Surrogate-model predictions

compound  functional  remark  work of separation [J/m²]
Pm-3m LaCd(110) on P-4m2 AlGaAs2(100) [zincblende (110)]  ML-predicted r²SCAN+rVV10  this method failed a lab check: work of separation  1.89
film of orthorhombic TiGe2(010) on tetragonal NbP(101)  ML-predicted r²SCAN+rVV10  -  2.56
film of pyrite-type PdAs2(110) on cubic V3Sb(110)  ML-predicted r²SCAN+rVV10  -  4.15
film of pyrochlore Bi2Ir2O7(100) on cubic Rb2PbCl6(100)  ML-predicted r²SCAN+rVV10  this method failed a lab check: work of separation  0.76